Neural-network predictions for known or invented materials (not calculations):

[ML-r2SCAN+rVV10] Mo₃Ir₃Pt intermetallic (P6₃/m, No. 176), (112̄0) surface plane: surface energy σ = 3.3 J/m²
[ML-HSE06] Ge₂S₃ (C2/m, No. 12): estimated band gap Eg = 2.6 eV
[ML-HSE06 + spin-orbit coupling] In₀.₈₁₂₅Al₀.₁₈₇₅As₀.₃₇₅P₀.₆₂₅/In₀.₀₆₂₅Al₀.₆₈₇₅Ga₀.₂₅As₀.₅₆₂₅Sb₀.₄₃₇₅ heterojunction on a (001) InP substrate (remark: this method failed a lab check): conduction-band offset (In₀.₀₆₂₅Al₀.₆₈₇₅Ga₀.₂₅As₀.₅₆₂₅Sb₀.₄₃₇₅ minus In₀.₈₁₂₅Al₀.₁₈₇₅As₀.₃₇₅P₀.₆₂₅) = 0.6 eV
[ML-r2SCAN] bismuth aluminum tungsten oxide (BiAlWO₆) (P2₁/c, No. 14), (010) surface plane: E_vac − E_VBM = 6.8 eV
[ML-r2SCAN] lithium aluminum telluride (Li₄Al₂Te₅) (Imma, No. 74): directionally averaged lattice thermal conductivity κl at 300 K for a monoisotopic composition (Peierls–Boltzmann equation, r2SCAN) = 1.7 W/(m K)
[ML-r2SCAN] magnesium beryllium indium sulfide (Mg₇Be₈InS₁₆) (P2, No. 3): valence-band hole effective mass = 4 m₀
[ML-HSE06] InBO₂ (P4₁, No. 76): high-frequency dielectric constant = 4.5
[ML-r2SCAN] Hf₁₀AlSn₃ intermetallic (Immm, No. 71): estimated band gap Eg = 0.0 eV